Estimates from a network trained on simulations for real and hypothetical materials.

We ran ML-HSE06 on a learned potential's paths on Te hopping between interstitial positions in ordered Cd0.2Zn0.8Te in I-4m2 (path: the easiest) and found that its migration barrier is 0.2 eV.

When La vacancy diffusion in LaAlO3 (lanthanum aluminum oxide) in Pm-3m (ion charge: 3, path: the easiest) is calculated with ML-r2SCAN on a learned potential's paths, the migration barrier is 5.0 eV.

We ran ML-r2SCAN on a learned potential's paths on Au vacancy diffusion in Au-Sn compound AuSn2 in I4/mcm (path: the easiest) and found that its migration barrier is 0.5 eV.

We ran ML-HSE06 on a learned potential's paths on Mg hopping between interstitial positions in ordered Mg0.75Cd0.25O in Cm (ion charge: 2, path: the easiest) and found that its migration barrier is 0.9 eV.

We ran ML-r2SCAN on a learned potential's paths on Y vacancy diffusion in Rb3Y2BiSe6 (rubidium yttrium bismuth selenide) in C2/m (ion charge: 2, path: the easiest) and found that its migration barrier is 2.0 eV.

When Na hopping between interstitial positions in La-Na-Rh compound LaNa9Rh3 in C2/m (path: the easiest) is calculated with ML-r2SCAN on a learned potential's paths, the migration barrier is 0.1 eV.

We ran ML-r2SCAN on a learned potential's paths on Nb vacancy diffusion in Nb4RuGe3 (niobium ruthenium germanide) in I4/mcm (path: the easiest) and found that its migration barrier is 2.0 eV.

When Ga migration by the vacancy mechanism in InGa2Ge3 in Ama2 (path: the easiest) is calculated with ML-r2SCAN on a learned potential's paths, the migration barrier is 0.9 eV.